Estimates for ideal, clean interfaces

| compound | theory | remark | work of separation [J/m²] |
|---|---|---|---|
| rhombohedral RbHoO2 (0001) covered by cubic ZrOS (100) | ML-predicted r²SCAN+rVV10 | - | 0.52 |
| TaN (10-10) [P-62m] covered by orthorhombic CrB4 (100) | ML-predicted r²SCAN+rVV10 | - | 6.74 |
| monoclinic ZrS3 (001) covered by cubic Cu2O (110) | ML-predicted r²SCAN+rVV10 | - | 0.87 |
| trigonal Co2AlSi2 (0001) covered by orthorhombic Hf3AlN (010) | ML-predicted r²SCAN+rVV10 | - | 4.19 |
| Al(111) on BeO(11−20) (wurtzite structure) | ML-predicted r²SCAN+rVV10 | this method failed a lab check: a work of adhesion's change between two substrates | 0.45 |
| orthorhombic Sc2S3 (001) covered by cubic SrMg (110) | ML-predicted r²SCAN+rVV10 | this method failed a lab check: work of separation | 1.22 |
| trigonal SnS2 (0001) covered by monoclinic Te2O5 (001) | ML-predicted r²SCAN+rVV10 | - | 0.18 |
| Pm-3m Ni3Si(110) on P-3m1 La2O3(01-11) | ML-predicted r²SCAN+rVV10 | this method failed a lab check: work of separation | 1.92 |
| cubic V (110) covered by hexagonal AuSn (0001) | ML-predicted r²SCAN+rVV10 | - | 3.29 |
| Fd-3m NdMg2(100) on F-43m InP(100) | ML-predicted r²SCAN+rVV10 | this method failed a lab check: work of separation | 2.84 |
| tetragonal NaMgAs (001) covered by tetragonal IrO2 (110) | ML-predicted r²SCAN+rVV10 | this method failed a lab check: work of separation | 1.07 |
| cubic BaF2 (111) covered by orthorhombic Cu2GeTe3 (101) | ML-predicted r²SCAN+rVV10 | this method failed a lab check: work of separation | 0.32 |
| CaTiO3 (100) with a Sn (100) overlayer | ML-predicted r²SCAN+rVV10 | this method failed a lab check: a work of adhesion's change between two substrates | 0.57 |
| hexagonal TiB2 (10-11) covered by cubic PdAs2 (111) | ML-predicted r²SCAN+rVV10 | - | 2.49 |
| cubic CsPbCl3 (100) covered by cubic ScS (100) | ML-predicted r²SCAN+rVV10 | this method failed a lab check: work of separation | 0.57 |
| polar orthorhombic hafnia-structured ZrO2 (110) with a Ta (110) overlayer | ML-predicted r²SCAN+rVV10 | this method failed a lab check: a work of adhesion's change between two substrates | 2.38 |
| trigonal Ti3O (10-11) covered by cubic ScB12 (100) | ML-predicted r²SCAN+rVV10 | - | 4.8 |
| orthorhombic Ba2ZnSb2 (010) covered by hexagonal CdSe (10-10) | ML-predicted r²SCAN+rVV10 | - | 0.63 |
| cubic TiIr3 (110) covered by cubic LuRh2 (100) | ML-predicted r²SCAN+rVV10 | - | 4.64 |
| tetragonal AlGaAs2 (100) [zincblende (110)] covered by monoclinic TaAs2 (20-1) | ML-predicted r²SCAN+rVV10 | this method failed a lab check: work of separation | 1.06 |
| cubic NbRuSb (100) covered by orthorhombic Zn2SnO4 (001) [spinel (100)] | ML-predicted r²SCAN+rVV10 | - | 1.89 |
| C2/m Al2O3(100) on Ibam SiS2(110) | ML-predicted r²SCAN+rVV10 | - | 0.22 |
| tetragonal KN3 (100) covered by cubic Mg2Si (110) | ML-predicted r²SCAN+rVV10 | - | 0.72 |
| TiSi2 (001) [Cmcm] covered by tetragonal TaMoN (001) | ML-predicted r²SCAN+rVV10 | - | 1.78 |